Output of a DFT surrogate for real and hypothetical materials (not simulated directly):

When Fr4Mg3H10 (space group Cmce) is calculated with ML-hybrid DFT (HSE06), the clamped-ion dielectric permittivity ε(∞) is 3.40.
We ran ML-DFT (r2SCAN) on CaMn2PN (space group Cmcm) and found that its high-frequency dielectric constant ε∞ (r2SCAN) is 14.0.
When Sr8BiSb3Se2 (space group C2) is calculated with ML-hybrid DFT (HSE06), the clamped-ion dielectric permittivity ε(∞) is 7.70.
When BaHgSe2 (space group Pca21) is calculated with ML-DFT (r2SCAN), the clamped-ion dielectric permittivity ε(∞) is 6.28.